| crystal | symmetry | functional | remark | result |
|---|---|---|---|---|
| Li2Ge2O5 | Pbcn | ML-DFT-r2SCAN | - | electronic permittivity by r2SCAN 2.9 |
| germanium-silicon-antimony-tellurium glass (27 at.% Ge, 32 at.% Si, 31 at.% Sb and 10 at.% Te) | - | ML-r2SCAN+rVV10 | a learned potential made the glass | formation energy 0.2 eV/atom |